Estimated by a model fitted to DFT

At the ML-HSE06 level, a nearest-neighbor pair of lanthanum in place of one hafnium atom and barium at a hafnium site in monoclinic HfO2 (remark: shallow levels aren't counted) shows a ε(0/-1) − E_V of 0.93 eV.

At the ML-predicted HSE06 level, a nearest-neighbor pair of lanthanum in place of one scandium atom and a C_O substitution in bixbyite Sc2O3 (remark: shallow levels aren't counted) shows a ε(+4/+2) above the valence band maximum of 2.74 eV.

According to ML-predicted HSE06, the F_O-Lu_Si complex in orthorhombic Si2N2O (remark: shallow levels aren't counted) has a location of ε(0/-2) above the valence band edge of 4.83 eV.

At the ML-DFT-HSE06 level, In on B's site next to interstitial vanadium (V, which isn't a vacancy) in BN (F-43m) (remark: shallow levels aren't counted) shows an E(-1/0) - E$_{VBM}$ of 5.01 eV.